# Output of a DFT surrogate for materials that may not exist (not first-principles results)

[ML-r²SCAN+rVV10] In3SeTe2 (space group P-3m1): optical dielectric constant (imaginary part, 633 nm) = 7.4
[ML-r²SCAN] CrNi2Pt (space group I4/mmm, no. 139): optical dielectric constant (imaginary part, 633 nm) = 32.3
[ML-r²SCAN] Sr4Dy3Ga3Si7 (space group C2, no. 5): optical dielectric constant (imaginary part, 633 nm) = 15.0
[ML-r²SCAN] CaLi2AgAs2 (space group P-3m1, no. 164): optical dielectric constant (imaginary part, 633 nm) = 2.8
[ML-r²SCAN] Y3Al2Si4 (space group C2/m, no. 12): optical dielectric constant (imaginary part, 633 nm) = 22.0
[ML-r²SCAN] Zr2IrSc (space group P21/m, no. 11): optical dielectric constant (imaginary part, 633 nm) = 20.8
[ML-r²SCAN] CaTiIr (space group Imma, no. 74): optical dielectric constant (imaginary part, 633 nm) = 19.3
[ML-r²SCAN] CdPd2MnO6 (space group Cmmm, no. 65): optical dielectric constant (imaginary part, 633 nm) = 9.1